Estimated by a model fitted to DFT

ML-predicted r2SCAN+rVV10 gives the Y<sub>2</sub>BiO<sub>2</sub> (103)/ZrGe<sub>2</sub> (021) interface an ideal work of separation of 1.6 J m-2. ML-predicted r2SCAN+rVV10 gives the Ti<sub>8</sub>C<sub>5</sub> (0001)/LaSe (100) interface an ideal work of separation of 2 J m-2. ML-predicted r2SCAN+rVV10 gives the Bi<sub>2</sub>Ir<sub>2</sub>O<sub>7</sub> (100)/HfW<sub>2</sub> (100) interface an ideal work of separation of 5.2 J m-2. ML-predicted r2SCAN+rVV10 predicts that P63mc CdS(10-10) on Cmcm InPO4(010) has an ideal work of separation of 0.6 J m-2.